Output of a DFT surrogate for possibly hypothetical materials

formula	space group	case	functional	result
La3CuGe3	Imm2	(001) surface	ML-RPBE	E_ad of N using RPBE -0.59 eV
(001) V3Co4Ge surface	I4/mmm	-	ML-RPBE	ΔE_ads(OH) at the RPBE level -0.65 eV
(101) Sr3MgAu5 surface	Pmmn	-	ML-RPBE	E_ad of H using RPBE -0.10 eV
(11-20) MgSrTe2 surface	R3m	-	ML-RPBE	E_ad of H using RPBE 1.42 eV